These calculated values have been blurred a little, so none is exact.

Approximate HSE06 migration barrier (along [0 0 1]) for migration of the Cl_O–V_O pair in α-quartz germanium dioxide (charge state +1): about 4.1 eV.
Note that the approximate r2SCAN migration barrier (within the (1 0 0) plane) for migration of the C interstitial in monoclinic hafnium oxide (charge state -2) is about 1.84 eV.
If you need the migration barrier (in all three dimensions) for migration of the Ru interstitial in zinc-blende aluminum arsenide (charge state 0, unpaired electrons: 2), approximate HSE06 gives 0.9 eV.
The short answer is that the approximate HSE06 migration barrier (in all three dimensions) for migration of the Sn interstitial in zinc-blende indium phosphide (charge state 0) is 0.40 eV.
Within the approximate HSE06 approximation, the migration barrier (in all three dimensions) for Sb migration by the interstitial mechanism in SrTiO3 (I4/mcm, tetragonal, charge +5) takes the value about 3.68 eV.
The predicted migration barrier (in all three dimensions) for Na migration by the interstitial mechanism in SiC (F-43m, 3C, charge +1), using approximate r2SCAN, is about 2.36 eV.
According to approximate r2SCAN, the migration barrier (in all three dimensions) for migration of the Ca interstitial in anatase titanium dioxide (charge state +2) equals about 1.09 eV.
Density functional theory with approximate r2SCAN puts the migration barrier (in all three dimensions) for migration of the Sc_Al–V_Al pair in corundum alumina (charge state -3) at 2.45 eV.
Within approximate HSE06, the migration barrier (within the (0 0 1) plane) for migration of the As interstitial in wurtzite gallium nitride (charge state +3) comes to 1.35 eV.
For the migration barrier (along [1 1 1]) for migration of the Ru interstitial in garnet YAG (charge state +1, unpaired electrons: 1), the approximate r2SCAN value is about 0.9 eV.
The entry for migration of the H interstitial in rutile tin dioxide (charge state +1) records the approximate r2SCAN migration barrier (along [0 0 1]) as 0.89 eV.
Modelling migration of the Al_Ti–V_Ti pair in rutile titanium dioxide (charge state -5) (remark: The guest and the vacancy have formal charges of one sign, so they may repel, and be kept together only by the definition) with approximate HSE06, one finds that the migration barrier (in all three dimensions) is 1.7 eV.
Evaluating the migration barrier (in all three dimensions) for migration of the Se_Si–V_Si pair in diamond-cubic silicon (charge state +1, unpaired electrons: 1) (remark: The lowest form's or the saddle's largest moves, in the smaller cell and then in HSE06, add up to over 0.8 Å, so HSE06's value is less sure) with approximate r2SCAN gives 2.14 eV.
For the migration barrier (in all three dimensions) of Sc migration by the vacancy mechanism in CaF2 (Fm-3m, fluorite-type, on Ca's site, paired with a vacancy of Ca, charge -1), approximate HSE06 yields 2.47 eV.
Note that the approximate HSE06 migration barrier (in all three dimensions) for migration of the Sb interstitial in zinc-blende boron nitride (charge state +3) (remark: r2SCAN's barrier changed by -0.38 eV from the smaller supercell to the larger, so it may not be converged in the cell's size) is about 6.1 eV.
